crystal & symmetry & case & functional & remark & result \\
\hline
Er$_{3}$HgB$_{4}$Bi & P3m1 & - & ML-DFT-PBEsol & - & shear modulus 58 GPa \\
Cd$_{5}$P$_{2}$I$_{4}$ & Pm & - & ML-r2SCAN+rVV10 & - & mean lattice thermal conductivity with one isotope of each element at 300 K by the Boltzmann equation in r2SCAN 0.43 W/(m K) \\
single-layer MoTe$_{2}$ channel with an amorphous Ta$_{0.6}$Si$_{0.4}$O$_{2.3}$ dielectric & - & - & ML-r2SCAN with hybrid band edges & a learned potential made the glass; this method failed a lab check & electron barrier 0.62 eV \\
Li3TaO4 & Pnma & O vacancy & ML-DD-RSH-CAM & further charges may be stable & transition level above valence band (+1/0) 5.27 eV \\
Zn0.1875Cd0.8125Te/Hg0.25Zn0.0625Cd0.6875Te on CdSe(001) & - & - & ML-HSE06 + spin-orbit coupling & this method failed a lab check & electron barrier from the first layer into the second -0.37 eV \\
V2O3(SeO3)2 & P21/c & Mo on V's site & ML-DFT-HSE06 & further charges may be stable & transition level above valence band (+1/0) 2.29 eV \\
amorphous Sc0.8Nb0.2O1.7 on GaN & - & - & ML-r2SCAN with hybrid band edges & a learned potential made the glass; this method failed a lab check & electron barrier 1.36 eV \\
NaY$_{2}$AgS$_{4}$ & Imma & (011) slab & ML-r2SCAN+rVV10 & - & ionization energy 4.78 eV \\
SrEuNi$_{2}$TeN & R3 & neutral Va$_{\mathrm{Te}}$ center, Te-rich regime & ML-DFT-r2SCAN & - & formation energy 3.85 eV \\
BaCO$_{3}$ & Pnma & - & ML-r2SCAN, quasi-harmonic to first order & - & mean linear thermal expansion at 300 K by r2SCAN 17.8 10⁻⁶/K \\
Th$_{2}$As$_{3}$S & Pmma & - & ML-r2SCAN+rVV10 & - & formation energy -1.55 eV/atom \\
ZnCo$_{2}$B$_{2}$O$_{6}$ & P-4 & - & ML-DFT-HSE06 & - & estimated band gap 4.19 eV \\